Estimates, from a fitted model

Columns: ML-estimated elastic constant C11 [gigapascals]; ML-estimated Debye temperature [K]; ML-estimated formation enthalpy per atom [eV per atom]
Ti0.8V0.2 142 290 0.00
Fe0.83Co0.17 232 450 -0.03
Cs7Zr3ICl18 21.9 150 -2.3
GaAgPd0.16S1.84 89 250 -0.62
Li2SrV4O12 89 390 -2.6
Co0.05Ir0.95 570 410 0.03
Zr0.95Ti0.05C0.94 [Fm-3m, No. 225] 459 700 -1.1
YAgO2 175 300 -2.5
YbHO 168 340 -2.2
Sm2Ti2Mn2O11 273 520 -3.0
CsTlCdBr4 23.8 110 -1.3
TiC0.8372N0.0728 500 890 -1.0
Dy3Co3Au2Si 181 270 -0.61
Rb2WSe4 26.7 120 -0.9
CrCoB 463 740 -0.34
CsKCl2 [Fm-3m, No. 225] 37.2 170 -2.3
HRh3 360 410 0.02
Mn2PtGe 177 280 -0.39
MnCd3Sn2 86 190 -0.02
MgV 135 410 0.12
RhAsO4 266 450 -1.2
CsSr3ErAl6S14 61 280 -1.8
Ni0.96W0.04 271 450 0.00
Co3In 199 290 0.02